A fitted model's guesses for materials that may not exist (not first-principles results).

ML-r2SCAN meta-GGA run on La3Mg2Zn7FeAg (P3m1) finished: plasma frequency = 2.42 eV
ML-r²SCAN+rVV10 run on CoLa6Te2 (P-62m) finished: plasma frequency = 1.95 eV
ML-r²SCAN+rVV10 run on La2BaTe3 (Immm) finished: plasma frequency = 3.77 eV
ML-r2SCAN meta-GGA run on SrTi2Ga11SnRh3 (R-3m) finished: plasma frequency = 2.79 eV
ML-r2SCAN meta-GGA run on Ca2Rh4ZnSb3 (P-4m2) finished: plasma frequency = 3.62 eV
ML-r2SCAN meta-GGA run on SrNi6P2 (I41/a) finished: plasma frequency = 2.68 eV
ML-r2SCAN meta-GGA run on Au3SnNi4YLa (P1) finished: plasma frequency = 3.03 eV
ML-r2SCAN meta-GGA run on Pt8Ag9Fe3Sc4 (C2/m) finished: plasma frequency = 3.22 eV
ML-r2SCAN meta-GGA run on Pt2Pd9Zn6Sc4 (R3m) finished: plasma frequency = 3.91 eV
ML-r2SCAN meta-GGA run on Cu4Pd4Mn (I4/mmm) finished: plasma frequency = 5.54 eV
ML-r2SCAN meta-GGA run on Cu4BiSe8 (F-43m) finished: plasma frequency = 2.53 eV
ML-r2SCAN meta-GGA run on Ir5NiCo4 (R3m) finished: plasma frequency = 5.48 eV
ML-r²SCAN+rVV10 run on Bi4Ba (C2/c) finished: plasma frequency = 3.07 eV
ML-r2SCAN meta-GGA run on In3PdTi12 (P4/mmm) finished: plasma frequency = 1.96 eV
ML-r²SCAN+rVV10 run on V5Ti2NCl (Cmmm) finished: plasma frequency = 3.00 eV
ML-r2SCAN meta-GGA run on NbPt5Zn4 (P4/mmm) finished: plasma frequency = 6.00 eV
ML-r2SCAN meta-GGA run on MnCrMo3 (Cmcm) finished: plasma frequency = 3.31 eV
ML-r2SCAN meta-GGA run on FeTiF14 (P4/mmm) finished: plasma frequency = 1.31 eV
ML-r2SCAN meta-GGA run on Zn3Pt (Cm) finished: plasma frequency = 6.14 eV
ML-r²SCAN, from the Fermi surface run on Cr4N5 (P-6m2) finished: mean plasma frequency = 2.61 eV
ML-r2SCAN meta-GGA run on Ir2Ca3Si4 (C2/m) finished: plasma frequency = 3.32 eV
ML-r2SCAN meta-GGA run on Mg2VPt3 (R-3m) finished: plasma frequency = 3.28 eV
ML-r2SCAN meta-GGA run on La7CuSi4Ag4 (P21/m) finished: plasma frequency = 1.61 eV
ML-r2SCAN meta-GGA run on Zr5Co4Ag (P4/mmm) finished: plasma frequency = 3.31 eV